Estimates, from a fitted model

# ML-estimated energy gap [electron volts]; ML-estimated bulk modulus B [gigapascals]; ML-estimated thermal conductivity [W/(m K)]; ML-estimated Debye temperature [K]; ML-estimated rigidity modulus [GPa]
MgGa₁.₉₈Cr₀.₀₂O₄ is 4.93 187 10.5 624 88
CsInO₆Se₂ is 4.59 31.9 1.49 243 17.7
CsCr2GaO8 is 2.37 28.6 2.44 279 17.5
Ba0.97Sr0.03Sb2 is 0.42 31.8 0.75 180 18.2
C₀.₈B₀.₂ is 2.82 302 179 1422 274
Dy2S0.1O2.9 is 4.80 148 5.5 388 65
Zn0.04Be0.96O is 9.28 203 55 1107 134
Cs₆Dy₂₁S₃₄Br is 2.38 49.1 1.20 235 25.8
AgGaSiS4 is 3.44 45.2 0.86 275 21.4
NaSmS₃ is 2.32 39.0 1.14 252 19.3
Ga₀.₁Si₀.₉ is 0.98 88 18.6 527 55
RbGaI₄ is 2.94 10.5 0.499 107 5.3
CsFeO₂ is 3.10 59 3.13 283 24.2
As₀.₂P₀.₈ is 0.28 29.9 11.0 290 23.4
Zr₀.₉₅Zn₀.₀₅O₂ is 5.35 184 5.1 561 87
KGaS₂ [#166] is 3.55 30.2 2.63 245 13.9
Ba2Bi1.23As0.77Se5 is 1.07 37.8 0.462 188 20.1
CsSn₀.₁₅Ge₀.₈₅Br₃ is 2.35 14.2 0.411 141 7.8
Ba₆SrGa₆Se₁₆ is 2.46 36.5 0.59 199 18.6
Bi₀.₂S₀.₂₇B₁.₈Se₂.₇₃ is 1.77 22.9 2.04 198 12.6
CdO₀.₁₅Se₀.₈₅ is 1.59 57 2.67 181 15.5
In₂GaF₉ is 6.97 21.4 4.83 323 29.0
Tl₂SeO₆ is 2.32 102 4.26 263 31.8
Eu₀.₉₂Gd₀.₀₈VO₄ is 3.23 122 4.23 388 46.9
Zn0.85Mn0.15Ga2Se4 is 2.41 47.3 3.08 253 25.2
SbZnSe₃ is 1.48 30.6 0.91 185 15.3
Si₀.₆Ge₀.₄C is 2.70 215 139 909 182
Ba3Er2P4Se0.32S15.68 is 3.15 34.0 0.91 242 17.4
GeSb is 0.63 40.8 17.5 218 23.7
Ge₀.₁Sn₀.₉Se is 0.84 34.4 0.90 190 17.4
Zn0.2Mn0.8MoO4 [P2/c] is 2.25 117 2.28 380 36.8
TiTaN₃ is 1.30 237 7.2 527 124